Surrogate-model predictions for real and hypothetical materials.

1. ScIrMn (Fmmm, No. 69): ML-DFT-r2SCAN absorption cross section per unit volume of a small sphere in water from 400 to 700 nm 13.4 μm²/μm³
2. TiMo2Sc (F-43m, No. 216): ML-DFT-r2SCAN absorption cross section per unit volume of a small sphere in water from 400 to 700 nm 12.1 μm²/μm³